Estimated by a model fitted to DFT

At the estimated r²SCAN+rVV10 level, the tetragonal WSi2(001)/CaFe2O4-type SrY2O4(001) interface (remark: this method failed a lab check: work of separation) shows a work of separation (WoS) of 1.8 J m⁻².

According to estimated r²SCAN+rVV10, the cubic Nb3Ge(100)/orthorhombic SrRuO3(010) interface has a work of separation (WoS) of 4.6 J m⁻².

At the estimated r²SCAN+rVV10 level, the rhombohedral BiI3(0001)/rhombohedral KLaO2(0001) interface shows a work of separation (WoS) of 0.3 J m⁻².

At the estimated r²SCAN+rVV10 level, Ba(110) on TiB(210) (FeB structure) (remark: this method has passed no lab check, and failed one on pairs that react) shows an interfacial cleavage energy of 1.8 J m⁻².

According to estimated r²SCAN+rVV10, the orthorhombic YGe3(010)/orthorhombic Cr3C2(100) interface has a work of separation (WoS) of 3.8 J m⁻².

According to estimated r²SCAN+rVV10, Pnma Pt3Ge2(100) on Pnma YF3(101) (remark: this method failed a lab check: work of separation) has a work of separation (WoS) of 0.5 J m⁻².

According to estimated r²SCAN+rVV10, the fcc Au(111)/fluorite-type NiSi2(111) interface has a work of separation (WoS) of 2.2 J m⁻².

According to estimated r²SCAN+rVV10, the hexagonal C(0001)/tetragonal Cr5B3(101) interface has a work of separation (WoS) of 0.7 J m⁻².

According to estimated r²SCAN+rVV10, the L10 NbIr(110)/cubic InSb(110) interface (remark: this method failed a lab check: work of separation) has a work of separation (WoS) of 2.3 J m⁻².

At the estimated r²SCAN+rVV10 level, Pnma NiSi(111) on P-3m1 MgAl2C2(0001) (remark: this method failed a lab check: work of separation) shows a work of separation (WoS) of 2.5 J m⁻².

According to estimated r²SCAN+rVV10, the orthorhombic CrB(010)/tetragonal BaS3(100) interface (remark: this method failed a lab check: work of separation) has a work of separation (WoS) of 2.8 J m⁻².

At the estimated r²SCAN+rVV10 level, the tetragonal CoPt(101)/trigonal Zr5Te6(10-11) interface shows a work of separation (WoS) of 1.6 J m⁻².

According to estimated r²SCAN+rVV10, Mo2N(101) with a Ce(001) overlayer (remark: this method has passed no lab check, and failed one on pairs that react) has an interfacial cleavage energy of 3.8 J m⁻².

At the estimated r²SCAN+rVV10 level, NaTaO3(010) with a Ca(001) overlayer (remark: this method failed a lab check: a work of adhesion's change between two substrates) shows an interfacial cleavage energy of 1 J m⁻².

At the estimated r²SCAN+rVV10 level, the hexagonal La(0001)/cubic RbCl(100) interface (remark: this method failed a lab check: work of separation) shows a work of separation (WoS) of 0.3 J m⁻².

According to estimated r²SCAN+rVV10, the monoclinic TaSb2(20-1)/tetragonal BaMoO4(101) interface (remark: this method failed a lab check: work of separation) has a work of separation (WoS) of 0.3 J m⁻².

At the estimated r²SCAN+rVV10 level, the hexagonal Ti5Si3(10-10)/hexagonal Ru(10-10) interface shows a work of separation (WoS) of 6 J m⁻².

At the estimated r²SCAN+rVV10 level, Pnma GdAlO3(001) on F-43m LuNiSb(110) shows a work of separation (WoS) of 1.1 J m⁻².

According to estimated r²SCAN+rVV10, the orthorhombic AuSn4(001)/zircon-type ZrSiO4(100) interface (remark: this method failed a lab check: work of separation) has a work of separation (WoS) of 0.6 J m⁻².

According to estimated r²SCAN+rVV10, Fm-3m Ir2P(100) on P63/mmc Tm(10-10) has a work of separation (WoS) of 5.2 J m⁻².

According to estimated r²SCAN+rVV10, the fcc Ag(100)/hexagonal Na3As(10-10) interface (remark: this method failed a lab check: work of separation) has a work of separation (WoS) of 0.8 J m⁻².

At the estimated r²SCAN+rVV10 level, the orthorhombic PtGeSe(010)/cubic TiPtGe(100) interface shows a work of separation (WoS) of 2.1 J m⁻².

At the estimated r²SCAN+rVV10 level, the cubic LaMg(111)/trigonal CaMg2Bi2(10-11) interface (remark: this method failed a lab check: work of separation) shows a work of separation (WoS) of 1.2 J m⁻².

According to estimated r²SCAN+rVV10, the cubic ScPtSb(110)/tetragonal AlGaAs2(100) [zincblende (110)] interface has a work of separation (WoS) of 1.3 J m⁻².